Estimated by a model fitted to DFT

Ba₃P₄(110) [Fdd2] on LaP(100) [Fm3̄m] by ML-estimated r2SCAN+rVV10 => work per unit area to separate the interface into two free surfaces 0.72 J m⁻²
Sr₃GeO(010) [Pnma] on BiVO₄(010) [Pbcn] by ML-estimated r2SCAN+rVV10 => work per unit area to separate the interface into two free surfaces 1.35 J m⁻²